Sc$_2$Cr$_3$S$_{12}$ in P321, No. 150; ML-r2SCAN and r2SCAN+rVV10; refractive index 3.12